{"formula": "bilayer of MnSb2F12", "xc": "ML-r2SCAN+rVV10", "remark": "this method failed a lab check", "ideal work of separation [J m⁻²]": 0.279}